formula  theory  remark  ideal work of separation with unrelaxed surfaces [J/m²]
a-ZrO2 with a Tl3La metal gate  ML-DFT (r2SCAN)  a learned potential made the glass  1.89
a-Al2O3 with a CrTa metal gate  ML-DFT (r2SCAN)  a learned potential made the glass  2.83
a-HfSiO4 with a Lu3Zr metal gate  ML-DFT (r2SCAN)  a learned potential made the glass  3.39
a-ZrO2 with an Al3Zr metal gate, with 7 interfacial O atoms per nm²  ML-DFT (r2SCAN)  a learned potential made the glass  3.07
a-HfO2 with a Lu3Pd metal gate, with 7 interfacial O atoms per nm²  ML-DFT (r2SCAN)  a learned potential made the glass  4.09
a-Al2O3 with a crystalline Re3Nb metal gate, with 4.5 interfacial O atoms per nm²  ML-DFT (r2SCAN)  a learned potential made the glass  2.10
largely disordered AgPb on amorphous Al2O3 with 4.5 O/nm² between them  ML-DFT (r2SCAN)  a learned potential made the glass  2.17
a-HfO2 with a crystalline NbSnC2 metal gate, with 4.5 interfacial O atoms per nm²  ML-DFT (r2SCAN)  a learned potential made the glass  2.66
PbTl on amorphous HfO2  ML-DFT (r2SCAN)  a learned potential made the glass  0.26
a-SiO2 with a CoSc metal gate  ML-DFT (r2SCAN)  a learned potential made the glass  2.47
CaLa on amorphous HfO2  ML-DFT (r2SCAN)  a learned potential made the glass  2.99
a-HfSiO4 with a crystalline NbTaN2 metal gate  ML-DFT (r2SCAN)  a learned potential made the glass  0.75
a-ZrO2 with an Ir3Ta metal gate  ML-DFT (r2SCAN)  a learned potential made the glass  2.73
a-Al2O3 with a crystalline Zr3Hf metal gate, with 7 interfacial O atoms per nm²  ML-DFT (r2SCAN)  a learned potential made the glass  2.36
Au3Mo on amorphous HfO2  ML-DFT (r2SCAN)  a learned potential made the glass  0.90
a-SiO2 with a W3Ga metal gate  ML-DFT (r2SCAN)  a learned potential made the glass  0.59
Ba3Au on amorphous SiO2  ML-DFT (r2SCAN)  a learned potential made the glass  2.58
a-ZrO2 with a Ba3Mn metal gate  ML-DFT (r2SCAN)  a learned potential made the glass  2.94
a-Al2O3 with a crystalline NbZr metal gate, with 2 interfacial O atoms per nm²  ML-DFT (r2SCAN)  a learned potential made the glass  3.08
a-Al2O3 with a LaFe metal gate  ML-DFT (r2SCAN)  a learned potential made the glass  2.47
a-ZrO2 with a crystalline Mo3Au metal gate  ML-DFT (r2SCAN)  a learned potential made the glass  2.53
a-HfO2 with a Hg3Ta metal gate  ML-DFT (r2SCAN)  a learned potential made the glass  0.69
a-Al2O3 with a V3Ni metal gate  ML-DFT (r2SCAN)  a learned potential made the glass  2.55
V3Sb on amorphous ZrO2  ML-DFT (r2SCAN)  a learned potential made the glass  1.22